Estimated by a model fitted to DFT

{"formula": "baddeleyite-type hafnium oxide", "case": "C-H pair (Cᵢ–Hᵢ)", "xc": "ML-HSE06", "binding energy (positive if they attract) (C_i(-2) + H_i(+1) → C_i–H_i(-1)) [eV]": 1.85}
{"formula": "α-quartz silica", "sg": "No. 154", "case": "C-Cu pair (C_{O}–Cu_{Si})", "xc": "estimated HSE06", "remark": "shallow levels aren't counted", "transition level above valence band (+1/-1) [eV]": 3.44}
{"formula": "4H-silicon carbide", "case": "Al-Pt pair (Al_{Si}–Pt_{Si})", "xc": "ML-predicted HSE06", "binding energy (positive if they attract) (Al_Si(-1) + Pt_Si(+1) → Al_Si–Pt_Si(0)) [eV]": 0.5}
{"formula": "wurtzite GaN", "sg": "P63mc", "case": "interstitial Ga next to interstitial Li", "xc": "estimated HSE06", "binding energy (positive if they attract) (Fermi level at the valence band's top) [eV]": -1.02}
{"formula": "zinc-blende GaP", "sg": "F-43m", "case": "Be on Ga's site next to Mg on Ga's site", "xc": "ML-predicted HSE06", "binding energy (positive if they attract) (Fermi level at the valence band's top) [eV]": -0.32}
{"formula": "In2O3", "sg": "Ia-3", "case": "Zn migration by the interstitial mechanism, bixbyite, charge 0", "xc": "ML-r²SCAN", "migration barrier [eV]": 0.68}
{"formula": "baddeleyite (zirconia)", "case": "As-N pair (As_{Zr}–N_{O})", "xc": "ML-predicted HSE06", "remark": "shallow levels aren't counted", "transition level above valence band (+6/+5) [eV]": 0.67}
{"formula": "θ-alumina", "sg": "No. 12", "case": "diffusion of the Br_{O}-v_{O} complex, charge state +1", "xc": "surrogate HSE06", "migration barrier [eV]": 4.44}
{"formula": "beta-Ga2O3", "sg": "C2/m", "case": "B on Ga's site next to a vacancy of Ga", "xc": "ML-predicted HSE06", "binding energy (positive if they attract) (B_Ga(0) + v_Ga(+1) → B_Ga–v_Ga(+1)) [eV]": 0.17}
{"formula": "cadmium telluride (CdTe)", "case": "vacancy-K pair (v_{Cd}–Kᵢ)", "xc": "ML-HSE06", "binding energy (positive if they attract) (v_Cd(-2) + K_i(+1) → v_Cd–K_i(-1)) [eV]": 0.91}
{"formula": "InGaZnO4", "sg": "P2/m", "case": "Mg on In's site next to Nb on Zn's site, an ordered alloy", "xc": "ML-estimated HSE06", "remark": "shallow levels aren't counted", "transition level above valence band (+1/0) [eV]": 2.92}
{"formula": "h-boron nitride", "sg": "No. 194", "case": "Cl-Y pair (Cl_{N}–Y_{B})", "xc": "ML-estimated HSE06", "remark": "shallow levels aren't counted", "transition level above valence band (+2/+1) [eV]": 2.69}
{"formula": "hexagonal lanthanum oxide", "sg": "No. 164", "case": "C hopping between interstitial positions, charge state +2", "xc": "ML-HSE06", "migration barrier [eV]": 1.42}
{"formula": "cubic yttrium oxide", "sg": "No. 206", "case": "Cd-H pair (Cd_{Y}–Hᵢ)", "xc": "surrogate HSE06", "remark": "shallow levels aren't counted", "transition level below conduction band (0/-2) [eV]": 1.75}
{"formula": "cubic calcium fluoride (CaF₂)", "sg": "No. 225", "case": "Mg-S pair (Mg_{Ca}–S_{F})", "xc": "ML-predicted HSE06", "binding energy (positive if they attract) (Mg_Ca(0) + S_F(+1) → Mg_Ca–S_F(+1)) [eV]": 0.84}
{"formula": "zinc-blende Si₀.₅Ge₀.₅", "sg": "No. 216", "case": "B-Lu pair (B_{Si}–Lu_{Si}), chemically ordered alloy", "xc": "estimated HSE06", "remark": "shallow levels aren't counted", "transition level below conduction band (-1/-2) [eV]": 0.5}
{"formula": "zinc-blende ZnS", "sg": "No. 216", "case": "Y hopping between interstitial positions, charge state +3", "xc": "estimated r²SCAN", "migration barrier [eV]": 1.51}
{"formula": "β-Si3N4", "sg": "P63/m", "case": "Be on Si's site next to Sc on Si's site", "xc": "ML-predicted HSE06", "binding energy (positive if they attract) (Be_Si(0) + Sc_Si(+1) → Be_Si–Sc_Si(+1)) [eV]": 1.51}
{"formula": "ZrSiO4", "sg": "I41/amd", "case": "N on O's site next to Na on Si's site", "xc": "ML-HSE06", "binding energy (positive if they attract) (Fermi level at the valence band's top) [eV]": 3.43}
{"formula": "2H-molybdenum disulfide", "sg": "No. 194", "case": "Ca-Sr pair (Ca_{Mo}–Sr_{Mo})", "xc": "ML-HSE06", "binding energy (positive if they attract) (between neutral defects) [eV]": 1.74}
{"formula": "aluminum nitride (AlN)", "case": "Si-W pair (Si_{N}–W_{Al})", "xc": "surrogate HSE06", "remark": "shallow levels aren't counted", "transition level below conduction band (-1/-2) [eV]": 0.22}
{"formula": "diamond-cubic Ge", "sg": "Fd-3m", "case": "S on Ge's site next to interstitial N", "xc": "surrogate HSE06", "binding energy (positive if they attract) (Fermi level at the conduction band's bottom) [eV]": 1.22}
{"formula": "cubic scandium oxide", "case": "Cl-C pair (Cl_{O}–Cᵢ)", "xc": "surrogate HSE06", "remark": "shallow levels aren't counted", "transition level above valence band (-1/-2) [eV]": 5.53}
{"formula": "gallium arsenide (GaAs)", "case": "Be-Li pair (Be_{Ga}–Li_{Ga})", "xc": "ML-HSE06", "binding energy (positive if they attract) (Be_Ga(-1) + Li_Ga(-2) → Be_Ga–Li_Ga(-3)) [eV]": -0.61}